Calculated results with some random noise added

{"compound": "4H-SiC", "system": "B on the C site paired with Sc at a Si site", "method": "approximate HSE06", "remark": "B_C–Sc_Si can rearrange into a lower defect", "binding energy with pair and constituents neutral [eV]": 2.36}
{"compound": "m-HfO2", "system": "Sr in place of one Hf atom beside Nb substituting for Hf", "method": "approximate HSE06", "pair binding energy at total charge -3 [eV]": -0.6}
{"compound": "orthorhombic YF3", "system": "+1 state of Br(i)", "method": "approximate HSE06", "migration enthalpy (along [0 1 0]) [eV]": 0.96}
{"compound": "theta-Al2O3", "system": "complex of a single F atom replacing O and Mg occupying one Al site at nearest-neighbour separation", "method": "approximate HSE06", "pair binding energy at total charge 0 [eV]": 1.12}
{"compound": "cubic BN", "system": "O on the N site paired with Si in place of one B atom", "method": "approximate HSE06", "equilibrium binding energy at the valence band's top [eV]": -0.98}
{"compound": "wurtzite GaN", "system": "extra F atom between lattice sites in the first coordination shell of C occupying one N site", "method": "approximate HSE06", "remark": "C_N–F_i can rearrange into a lower defect", "transition level above valence band (0/-2) [eV]": 2.17}
{"compound": "α-quartz SiO2", "system": "nearest-neighbour configuration of Al occupying one Si site and the Ge-on-Si substitution", "method": "approximate HSE06", "ε(+1/0) referenced to the valence band edge [eV]": -0.42}
{"compound": "zinc-blende ZnS", "system": "complex of a vacancy left by a missing Zn atom and the S vacancy at nearest-neighbour separation", "method": "approximate HSE06", "remark": "the host may rearrange around v_S–v_Zn(+2)", "transition level above valence band (+2/0) [eV]": 0.42}
{"compound": "monoclinic ZrO2", "system": "vacancy-assisted Cl on O sites (with V_O) carrying total charge +3", "method": "approximate r2SCAN", "migration barrier (within the (1 0 0) plane) [eV]": 1.8}
{"compound": "β-Si3N4", "system": "Si on N's site next to a vacancy of N", "method": "approximate HSE06", "binding energy (positive if they attract) (Si_N(-1) + v_N(-2) → Si_N–v_N(-3)) [eV]": 0.51}
{"compound": "β-Ga2O3", "system": "Al atom occupying a Ga site paired with a missing Ga atom", "method": "approximate HSE06", "remark": "Al_Ga–v_Ga can rearrange into a lower defect", "ε(0/-1) above the valence band maximum [eV]": 0.94}
{"compound": "C", "space_group": "Fd-3m", "system": "complex of the O_C substitutional defect and a single Ge atom replacing C at nearest-neighbour separation", "method": "approximate HSE06", "fixed-charge binding energy for Ge_C(0) + O_C(-1) → Ge_C–O_C(-1) [eV]": 2.42}
{"compound": "Si-I", "system": "complex of an interstitial Si atom and a single Sb atom replacing Si at nearest-neighbour separation", "method": "approximate HSE06", "binding energy of the +2 complex [eV]": -0.15}
{"compound": "In0.5Ga0.5As, with In and Ga in alternate (001) planes (the real alloy is mostly random)", "system": "Si_Ga substitution next to an indium vacancy", "method": "approximate HSE06", "remark": "Si_Ga–v_In(-1) can rearrange into a lower defect; Si_Ga–v_In can rearrange into a lower defect; v_In can rearrange into a lower defect", "energy lowering upon pairing, Si_Ga(+1) + v_In(-2) → Si_Ga–v_In(-1) [eV]": 0.36}
{"compound": "HfZrO4", "space_group": "Pc", "system": "V_O vacancy beside an Y_Hf substitution, an ordered alloy", "method": "approximate HSE06", "ε(+1/0) referenced to the valence band edge [eV]": 3.79}
{"compound": "zinc-blende ZnTe", "system": "mobile interstitial Ar, q = 0", "method": "approximate r2SCAN", "diffusion barrier (in all three dimensions) [eV]": 0.48}
{"compound": "CaF2", "space_group": "Fm-3m", "system": "oxygen on the fluorine site next to oxygen in place of one fluorine atom", "method": "approximate HSE06", "remark": "the host may rearrange around O_F(+1)", "binding energy (positive if they attract) (O_F(+1) + O_F(+1) → O_F–O_F(+2)) [eV]": 3.77}
{"compound": "quartz-type GeO2", "system": "F at an O site paired with a Ge vacancy", "method": "approximate HSE06", "remark": "F_O–v_Ge can rearrange into a lower defect; v_Ge can rearrange into a lower defect", "binding energy (positive if they attract) (F_O(+1) + v_Ge(-2) → F_O–v_Ge(-1)) [eV]": 3.46}
{"compound": "HfSiO4", "space_group": "I41/amd", "system": "phosphorus substituting for silicon paired with the silicon vacancy", "method": "approximate HSE06", "remark": "P_Si–v_Si(-5) has rearranged away from the named sites; P_Si–v_Si(-5) may not be converged; P_Si–v_Si can rearrange into a lower defect; some electrons of P_Si(-5) may be the host's own; P_Si(-5) may not be converged; v_Si(-4) may not be converged; v_Si can rearrange into a lower defect", "equilibrium binding energy at the conduction band's bottom [eV]": -3.14}
{"compound": "bixbyite In2O3", "system": "single Ti atom replacing In next to a single Ga atom replacing In", "method": "approximate HSE06", "reaction energy gain for Ga_In(0) + Ti_In(+1) → Ga_In–Ti_In(+1) [eV]": -0.2}
{"compound": "zinc-blende GaAs", "system": "Cu_Ga-In_Ga complex", "method": "approximate HSE06", "0/-1 charge-state transition energy above the VBM [eV]": 0.52}